| Compound | Symmetry | Method | Remark | Result |
|---|---|---|---|---|
| Pt8Bi4Se6S3 | R-3m | ML-r2SCAN+rVV10 | - | m_e* 0.46 m₀ |
| Rh3PtCo9Al9Sr4 | I4mm | ML-r²SCAN | - | predicted energy band gap 0.00 eV |
| SrTiO3/Ba0.5Ca0.5TiO3 on Y0.5Bi0.5Al0.25Sc0.75O3(001) | - | an ML model of a dielectric-dependent hybrid + SOC | this method failed a lab check | band offset CBM(Ba0.5Ca0.5TiO3) − CBM(SrTiO3) -0.14 eV |
| phosphorene monolayer on a PtTe2 electrode | - | ML-r2SCAN+rVV10 with HSE06 band edges | this method failed a lab check | Schottky barrier to the conduction band 0.53 eV |
| RaMgPH | P3m1 | ML-r²SCAN | without LO-TO splitting | top zone-centre optical mode 970 cm⁻¹ |
| La8In3SnPd4Pt4 | P1 | ML-r²SCAN | - | E_f -1.01 eV/atom |
| amorphous Si15.1Y10.2Sr8.3Ti4.2O62.2 | - | an ML model of a learned potential | - | dens. 3.81 g cm⁻³ |
| Mn3TeS2 | Ibam | ML-HSE | - | high-frequency relative permittivity 5.89 |
| TaLa2N2As2 | I4/mmm | ML-r²SCAN | - | E_f -1.39 eV/atom |
| Rh(001) on Li3PO4(110) (lithiophosphate structure) | - | ML-r2SCAN+rVV10 with HSE06 band edges | - | Schottky barrier to the conduction band 4.75 eV |
| SnIr2Y2 | P4/mbm | ML-r2SCAN+rVV10 | - | G-modulus 40.8 GPa |
| amorphous gallium-germanium-selenium (20 at.% Ga, 8 at.% Ge and 72 at.% Se) | - | ML-r2SCAN with HSE06's shift | a learned potential made the glass; this method failed a lab check | predicted optical band gap E_g from the Tauc plot 1.47 eV |